Estimates, from a fitted model

# ML-estimated E_g [eV]; ML-estimated shear modulus [GPa]; ML-estimated Debye temperature Θ_D [K]
Cs2As2PdS6, 1.69 7.6 160
Cd3 Na2 Se4, 2.13 14 190
CuIn0.74Ga0.26Se2, 1.13 24 230
Y0.9985Nd0.0015AlO3, 7.55 120 700
Rb2Ti0.01Pd0.99I6, 1.03 5.3 110
Li3EuTaBO7, 3.33 61 460
In5 Rb1 Te12 Zn4, 1.54 14 170
K2BiP2S7, 2.08 11 200